Estimated by a model fitted to DFT

Na2HgO2(001) (I4/mmm) on gadolinium tantalate (001) (P2/c) was studied in ML-estimated r2SCAN+rVV10, where its work of separation per unit area equals 0.64 J m-2.
Fm-3m NbN(100) on Im-3m W(110) was studied in ML-estimated r2SCAN+rVV10, where its work of separation per unit area equals 3.77 J m-2.
scandium monogermanide (001) (Cmcm) on indium(001) (I4/mmm) was studied in ML-estimated r2SCAN+rVV10, where its work of separation per unit area equals 1.29 J m-2.
Within ML-estimated r2SCAN+rVV10, Im-3m K(100) on Cmcm ZrGe2(001) is found to have a work of separation per unit area of 0.83 J m-2.
Within ML-estimated r2SCAN+rVV10, YAg(111) (Pm-3m) on LiTl(110) (Pm-3m) is found to have a work of separation per unit area of 1.63 J m-2.
Within ML-estimated r2SCAN+rVV10, calcium peroxide (001) (I4/mmm) on MgO2H2(0001) (P-3m1) is found to have a work of separation per unit area of 0.41 J m-2.
TaNi2(001) (I4/mmm) on Ta3B2(110) (P4/mbm) was studied in ML-estimated r2SCAN+rVV10, where its work of separation per unit area equals 5.02 J m-2.
Within ML-estimated r2SCAN+rVV10, ScNiSb(100) (F-43m) on silver gallium selenide (101) (I-42d) is found to have a work of separation per unit area of 1.25 J m-2.
bismuth(0001) (R-3m) on PtIn2(111) (Fm-3m) was studied in ML-estimated r2SCAN+rVV10, where its work of separation per unit area equals 0.86 J m-2.
yttrium sesquicarbide (110) (I-43d) on thorium tetrachloride (101) (I4_1/amd) was studied in ML-estimated r2SCAN+rVV10 (remark: this method failed a lab check: work of separation), where its work of separation per unit area equals 1.42 J m-2.
Within ML-estimated r2SCAN+rVV10, PtCoO2(0001) (R-3m) on gallium phosphate (0001) (P3_121) (remark: this method failed a lab check: work of separation) is found to have a work of separation per unit area of 2.99 J m-2.
Within ML-estimated r2SCAN+rVV10, titanium trialuminide (112) (I4/mmm) on tungsten disulfide (0001) (P6_3/mmc) (remark: this method failed a lab check: work of separation) is found to have a work of separation per unit area of 0.63 J m-2.